crystal; space group; method; dimensionless Fröhlich coupling strength for electrons
orthorhombic CdZnS2; Pmn21, no. 31; ML-r²SCAN; 0.6
MgSnSe3; Pnma; ML-r²SCAN; 1.0
LiSrVO4; Cmcm; ML-r²SCAN; 6
rhombohedral RbRhTe2; R-3m, no. 166; ML-r²SCAN+rVV10 and r²SCAN; 0.23
CaAgTeF; P4/nmm; ML-r²SCAN; 1.3
Ca3As2Te2Se4; R-3m; ML-r²SCAN+rVV10 and r²SCAN; 0.9
La3FeSc4O12; P21; ML-r²SCAN; 10
orthorhombic Bi3ScS6; Cmc21, no. 36; ML-r²SCAN+rVV10 and r²SCAN; 1.3